Calculated results with some random noise added

approximate DFT-r2SCAN predicts that In migration by the interstitial mechanism in Al2O3 (C2/m) (θ-phase, charge +1) has a barrier to migration in the [0 1 0] direction of 1.16 eV.

approximate DFT-r2SCAN gives migration of the Mo interstitial in hexagonal La2O3 (q=+2) (remark: The lowest form's or the saddle's largest moves, in the smaller cell and then in HSE06, add up to over 0.8 Å, so HSE06's value is less sure; If the spin changes on the way, to 2 unpaired electrons, the barrier in r2SCAN could be as low as 2.43 eV; If the spin changes on the way, to 2 unpaired electrons, the barrier in HSE06 could be as low as 2.43 eV) a migration barrier in the (0 0 1) plane of 2.77 eV.

approximate DFT-r2SCAN gives diffusion of the Ag_Ta-V_Ta complex in bcc Ta a barrier to long-range migration in three dimensions of 0.95 eV.

approximate DFT-r2SCAN gives migration of the Mo interstitial in α-quartz GeO2 (q=+2, unpaired electrons: 2) a barrier to migration in the [0 0 1] direction of 1.63 eV.

approximate DFT-r2SCAN predicts that migration of the Ni interstitial in bulk 2H-WSe2 (q=0) has a migration barrier in the (0 0 1) plane of 1.04 eV.

approximate DFT-HSE06 predicts that migration of the C interstitial in ordered zinc-blende In0.5Ga0.5As (q=+2) has a migration barrier in the (0 0 1) plane of 1.34 eV.

approximate DFT-HSE06 predicts that Li migration by the interstitial mechanism in MgO (Fm-3m) (rock-salt, charge +1) has a barrier to long-range migration in three dimensions of 1.5 eV.

approximate DFT-r2SCAN predicts that migration of the H interstitial in zinc-blende CdTe (q=-1) has a barrier to long-range migration in three dimensions of 0.61 eV.

approximate DFT-r2SCAN predicts that migration of the Fe interstitial in wurtzite AlN (q=+2) (remark: At the highest saddle the closed shell isn't the lowest electronic state; If the spin changes on the way, to 4 unpaired electrons, the barrier in r2SCAN could be as low as 1.30 eV; In HSE06 the form with 4 unpaired electrons is 0.10 eV lower, and its own barrier is 1.11 eV; If the spin changes on the way, to 2 unpaired electrons, the barrier in r2SCAN in the smaller cell could be as low as 1.97 eV) has a migration barrier in the (0 0 1) plane of 3.3 eV.

approximate DFT-r2SCAN gives diffusion of the F_O-V_O complex in monoclinic ZrO2 (q=+3) (remark: The guest and the vacancy have formal charges of one sign, so they may repel, and be kept together only by the definition) a migration barrier in the (1 0 0) plane of 1.5 eV.

approximate DFT-r2SCAN predicts that Cr migration by the interstitial mechanism in ZnTe (F-43m) (zinc-blende, charge 0, unpaired electrons: 4) (remark: The search reached its limit of time before it had tried every likely hop, so a lower path is likelier than usual; In r2SCAN, at the highest saddle, a mostly filled level lies 0.15 eV above the host's conduction edge, so with that method's gap the defect may not hold this charge there; The lowest form's or the saddle's largest moves, in the smaller cell and then in HSE06, add up to over 0.8 Å, so HSE06's value is less sure) has a barrier to long-range migration in three dimensions of 1.04 eV.

approximate DFT-r2SCAN predicts that migration of the Ga interstitial in ordered ferroelectric Hf0.5Zr0.5O2 (q=+1) has a barrier to migration in the [1 0 0] direction of 1.38 eV.

approximate DFT-r2SCAN gives N migration by the interstitial mechanism in ZnS (F-43m) (zinc-blende, charge -1) a barrier to long-range migration in three dimensions of 1.31 eV.

approximate DFT-r2SCAN gives diffusion of the Te_As-V_As complex in zinc-blende AlAs (q=+2) (remark: The guest and the vacancy have formal charges of one sign, so they may repel, and be kept together only by the definition) a barrier to long-range migration in three dimensions of 3.63 eV.

approximate DFT-HSE06 gives migration of the Ta interstitial in tetragonal SnO (q=+3) (remark: r2SCAN's barrier changed by +0.70 eV from the smaller supercell to the larger, so it may not be converged in the cell's size) a migration barrier in the (0 0 1) plane of 1.97 eV.

approximate DFT-HSE06 predicts that diffusion of the Ca_In-V_In complex in bixbyite In2O3 (q=-4) (remark: The guest and the vacancy have formal charges of one sign, so they may repel, and be kept together only by the definition) has a barrier to long-range migration in three dimensions of 1.83 eV.